Estimated by a model fitted to DFT

{"compound": "F-43m ZnTe(111)B on Fm-3m Mg2Ge(111)", "method": "surrogate r2SCAN+rVV10", "W_sep [J/m²]": 1}
{"compound": "Ti3O(0001) covered by ZrRu(110)", "method": "surrogate r2SCAN+rVV10", "W_sep [J/m²]": 4.28}
{"compound": "Li2O(111) (antifluorite type) with a W(110) overlayer", "method": "surrogate r2SCAN+rVV10", "remark": "this method failed a lab check: a work of adhesion's change between two substrates", "W_sep [J/m²]": 0.5}
{"compound": "ZrSi2(010) covered by VB2(10-11)", "method": "surrogate r2SCAN+rVV10", "W_sep [J/m²]": 3.01}
{"compound": "SrWO4(112) covered by SrMoO4(101)", "method": "surrogate r2SCAN+rVV10", "W_sep [J/m²]": 0.67}
{"compound": "P4/mmm PdHg(101) on R-3c Fe2O3(0001)", "method": "surrogate r2SCAN+rVV10", "remark": "this method failed a lab check: work of separation", "W_sep [J/m²]": 1.39}
{"compound": "BaSb2O6(10-12) covered by Ir3Si(001)", "method": "surrogate r2SCAN+rVV10", "remark": "this method failed a lab check: work of separation", "W_sep [J/m²]": 2.03}
{"compound": "CoSn2(110) covered by YGe(001)", "method": "surrogate r2SCAN+rVV10", "W_sep [J/m²]": 1.89}
{"compound": "La2BiO2(101) covered by Pt2Si(101)", "method": "surrogate r2SCAN+rVV10", "W_sep [J/m²]": 1.54}
{"compound": "P41212 Ti5Si4(001) on Fm-3m ThGe(100)", "method": "surrogate r2SCAN+rVV10", "W_sep [J/m²]": 2.22}
{"compound": "P6/mmm YbSi2(10-11) on Fm-3m Mg2Si(111)", "method": "surrogate r2SCAN+rVV10", "remark": "this method failed a lab check: work of separation", "W_sep [J/m²]": 0.87}
{"compound": "NbC(100) covered by TaMoN(001)", "method": "surrogate r2SCAN+rVV10", "W_sep [J/m²]": 3.83}
{"compound": "Cu(111) covered by NbAu2(10-11)", "method": "surrogate r2SCAN+rVV10", "W_sep [J/m²]": 3.16}
{"compound": "Ni3Ge(110) covered by Co2MnSn(111)", "method": "surrogate r2SCAN+rVV10", "W_sep [J/m²]": 4.63}
{"compound": "Mg2Sn(110) covered by Li(100)", "method": "surrogate r2SCAN+rVV10", "remark": "this method failed a lab check: work of separation", "W_sep [J/m²]": 1.15}
{"compound": "LaMg(110) covered by TaP(001)", "method": "surrogate r2SCAN+rVV10", "W_sep [J/m²]": 3.57}
{"compound": "Y2Si2O7(110) (thortveitite type) with a Fe(110) overlayer", "method": "surrogate r2SCAN+rVV10", "remark": "this method failed a lab check: a work of adhesion's change between two substrates", "W_sep [J/m²]": 1.29}
{"compound": "Ibam Ba2ZnBi2(110) on R-3m RbHoS2(0001)", "method": "surrogate r2SCAN+rVV10", "W_sep [J/m²]": 0.66}
{"compound": "SiC(100) [F-43m] covered by NbRuSb(100)", "method": "surrogate r2SCAN+rVV10", "W_sep [J/m²]": 4.3}
{"compound": "P213 RhSi(111) on P-6m2 GaSe(0001)", "method": "surrogate r2SCAN+rVV10", "remark": "this method failed a lab check: work of separation", "W_sep [J/m²]": 1.28}
{"compound": "Ba3V2O8(0001) covered by PbBrF(001)", "method": "surrogate r2SCAN+rVV10", "W_sep [J/m²]": 0.25}
{"compound": "Im-3m Nb(100) on Im-3m V(100)", "method": "surrogate r2SCAN+rVV10", "W_sep [J/m²]": 4.31}
{"compound": "Ta2O5(110) covered by tetragonal GeO2(100)", "method": "surrogate r2SCAN+rVV10", "W_sep [J/m²]": 0.44}
{"compound": "VP(10-10) covered by Ir(100)", "method": "surrogate r2SCAN+rVV10", "W_sep [J/m²]": 4.76}
{"compound": "Hf2N2S(0001) covered by RuSb2(110)", "method": "surrogate r2SCAN+rVV10", "W_sep [J/m²]": 0.6}
{"compound": "P63/mmc Lu(0001) on Fd-3m Fe3O4(111)", "method": "surrogate r2SCAN+rVV10", "W_sep [J/m²]": 3.57}
{"compound": "CaTiO3(010) covered by KLaO2(10-14)", "method": "surrogate r2SCAN+rVV10", "W_sep [J/m²]": 2.52}
{"compound": "PrOCl(001) covered by SrS2(001)", "method": "surrogate r2SCAN+rVV10", "W_sep [J/m²]": 0.35}
{"compound": "TaAs(101) covered by Ru2Si(001)", "method": "surrogate r2SCAN+rVV10", "W_sep [J/m²]": 3.87}
{"compound": "hexagonal Co(10-10) covered by CoAl(110)", "method": "surrogate r2SCAN+rVV10", "W_sep [J/m²]": 4.13}
{"compound": "LiPb(01-12) covered by Zr5Si3(10-10)", "method": "surrogate r2SCAN+rVV10", "W_sep [J/m²]": 2.08}
{"compound": "Pt(111) covered by PdCu3(111)", "method": "surrogate r2SCAN+rVV10", "W_sep [J/m²]": 3.83}